Neural-network predictions (not first-principles results)

## (001) YNiMn surface (space group C2/m, monoclinic)
an ML model of the study of adsorption in HSE06+D4 (starting from r²SCAN's structures) results
ΔE_S* (HSE06+D4): -3.5 eV

## Al(111) on top of Ti5Si4(101)
ML-r²SCAN+rVV10 results
remark: this method failed a lab check
work per unit area to separate the interface into two free surfaces: 2.7 J/m^2

## Hf2WIn (space group P4/mmm, tetragonal)
ML-r2SCAN results
plasma frequency: 4.1 eV

## (001) SrFe2(V2O7)2 surface (space group P-1, triclinic), from the bulk band edges
ML-HSE06 results
ionization potential (IP): 8.0 eV

## Mo in an hcp Co matrix (T = 650 K)
ML-r2SCAN results
Gibbs energy of GB segregation: -0.2 eV

## NbS2–single-layer MoSe2 interface
ML-r²SCAN+rVV10 with HSE06 band edges results
remark: this method failed a lab check
electron barrier height: 1.8 eV

## BiScAlTe3 (space group R-3m, rhombohedral)
ML-r2SCAN results
mean κ_lat at 300 K with no phonon–isotope scattering (r2SCAN phonon BTE): 3 W/(m K)

## LiGa2Rh2 (space group I4/mmm, tetragonal)
ML-r2SCAN results
B0: 125 GPa